Output of a DFT surrogate for possibly hypothetical materials.

## MgBe<sub>2</sub>N<sub>2</sub>(10-11)/AlGaN<sub>2</sub>(100) [wurtzite (11-20)] interface, fit 3
ML-r2SCAN+rVV10 with HSE06 band edges results
valence-band offset (MgBe<sub>2</sub>N<sub>2</sub> minus AlGaN<sub>2</sub>): 0.63 eV

## monoclinic Sr(OH)Cl (space group C2/m)
ML-r2SCAN+rVV10 results
electron band mass: 0.44 m_e

## orthorhombic ScAcO<sub>3</sub> (space group Pnma), neutral Va<sub>O</sub> center, O-rich conditions
ML-r2SCAN results
formation energy E<sub>f</sub>: 7.04 eV

## trigonal CsRbSCl<sub>4</sub> (space group P-3m1)
ML-r2SCAN+rVV10 results
hole effective mass: 6.9 m_e

## tetragonal DyLiSe<sub>2</sub> (space group I4<sub>1</sub>md)
ML-r2SCAN results
hole effective mass: 0.65 m_e

## Zn<sub>x</sub>Cd<sub>1−x</sub>Se (x = 0.3125)/GaSb heterostructure, pseudomorphic on In<sub>0.625</sub>Al<sub>0.375</sub>As(001)
ML-HSE06 with spin–orbit coupling results
remark: this method failed a lab check
conduction-band offset (GaSb minus Zn<sub>0.3125</sub>Cd<sub>0.6875</sub>Se): 0.74 eV

## glassy B<sub>16</sub>Te<sub>84</sub> (at.%)
ML-r2SCAN+rVV10 results
remark: a learned potential made the glass
modulus of elasticity in tension: 19.9 GPa

## ZrTiCo (space group P4/nmm), (100) surface
ML-r2SCAN results
surface energy per unit area: 2.11 J/m²

## RbBr(100)/Ca<sub>3</sub>Ti<sub>2</sub>O<sub>7</sub>(100) interface
ML-r2SCAN+rVV10 with HSE06 band edges results
valence-band offset (RbBr minus Ca<sub>3</sub>Ti<sub>2</sub>O<sub>7</sub>): -1.12 eV

## orthorhombic Ag<sub>3</sub>NbSe<sub>2</sub>S<sub>2</sub> (space group Cmm2), W<sub>Nb</sub> center
ML-r2SCAN+rVV10 with HSE06 band edges results
remark: further charges may be stable
(-/0) level relative to the valence band maximum: 2.12 eV

## hexagonal Ba<sub>3</sub>Se<sub>2</sub>O<sub>9</sub> (space group P6<sub>3</sub>/mmc)
ML-G0W0 with spin-orbit coupling results
predicted bandgap: 5.00 eV

## tetragonal TbPO<sub>4</sub> (space group I4<sub>1</sub>/amd), Va<sub>Tb</sub> migration, ion charge: 3, path: the easiest
ML-r2SCAN on a learned potential's paths results
migration barrier: 3.03 eV

## amorphous Nb53Hf41Zr6 oxide
ML-r2SCAN with HSE06's shift results
remark: a learned potential made the glass; this method failed a lab check
predicted E<sub>Tauc</sub>: 4.29 eV

## hexagonal Y<sub>3</sub>Mg<sub>3</sub>AgZn<sub>2</sub> (space group P-62m)
ML-r2SCAN results
G: 28.4 GPa

## tetragonal SrBe<sub>8</sub>CdHg<sub>8</sub>As<sub>4</sub>P<sub>8</sub> (space group I-4m2)
ML-r2SCAN+rVV10 results
predicted bandgap: 0.47 eV

## LaAl0.25Ga0.75O3/PbSnO3 on SrZr0.5Sn0.5O3(001)
an ML model of a dielectric-dependent hybrid with spin–orbit coupling results
remark: this method failed a lab check
valence-band offset (LaAl<sub>0.25</sub>Ga<sub>0.75</sub>O<sub>3</sub> minus PbSnO<sub>3</sub>): -0.44 eV

## BaHf<sub>x</sub>Ti<sub>1−x</sub>O<sub>3</sub> (x = 0.75)/LaGa<sub>x</sub>Y<sub>1−x</sub>O<sub>3</sub> (x = 0.25) heterostructure, pseudomorphic on BaSn<sub>0.75</sub>Ge<sub>0.25</sub>O<sub>3</sub>(001)
an ML model of a dielectric-dependent hybrid with spin–orbit coupling results
remark: this method failed a lab check
conduction-band offset (LaGa<sub>0.25</sub>Y<sub>0.75</sub>O<sub>3</sub> minus BaHf<sub>0.75</sub>Ti<sub>0.25</sub>O<sub>3</sub>): 2.14 eV

## Pd(111) in contact with wurtzite-structured ZnO(10−10)
ML-r2SCAN+rVV10 with HSE06 band edges results
Schottky barrier Φ<sub>n</sub>: 0.67 eV

## hexagonal Ti (space group P6<sub>3</sub>/mmc), dilute Ir dopant
ML-r2SCAN results
solution energy relative to the elemental solute: -1.36 eV

## amorphous Al49Mo38Si13 oxide
ML-r2SCAN with HSE06's shift results
remark: a learned potential made the glass; this method failed a lab check
predicted E<sub>Tauc</sub>: 4.17 eV

## (010)-oriented CsLaMgTe3 surface (space group Cmcm)
ML-r2SCAN+rVV10 results
surface energy per unit area: 0.24 J/m²

## monoclinic Ba<sub>3</sub>Y<sub>2</sub>WO<sub>9</sub> (space group Pm)
ML-r2SCAN results
hole effective mass: 3.4 m_e

## rhombohedral ScInS<sub>2</sub> (space group R-3m)
ML-HSE06 results
predicted bandgap: 0.90 eV

## amorphous La50Al37Y6Si7 oxide
ML-r2SCAN results
remark: a learned potential made the glass
predicted band gap E<sub>g</sub> including band-tail states: 4.14 eV